Estimated by a model fitted to DFT

Q: What does ML-estimated r2SCAN+rVV10 give for tetragonal zinc fluoride (101) with a tetragonal titanium trialuminide (101) overlayer (remark: this method failed a lab check: work of separation)?
A: The work of separation W_sep is 1.92 J/m².

Q: What does ML-estimated r2SCAN+rVV10 give for cobalt aluminide (110) bonded to N-terminated tantalum nitride (11−21) (ε-TaN type) (remark: this method has passed no lab check, and failed one on pairs that react)?
A: The work of separation W_sep is 3.04 J/m².